GaPdZr (No. 107)
functional: ML-r2SCAN meta-GGA
bulk modulus: 142 GPa

Ga3SbV12 (No. 47)
functional: ML-r2SCAN meta-GGA
bulk modulus: 149 GPa